Estimated by a model fitted to DFT

According to ML-estimated HSE06, As migration by the vacancy mechanism in SiC (space group F-43m) (3C, on Si's site, paired with a vacancy of Si, charge -2) has a migration barrier of 3.45 eV.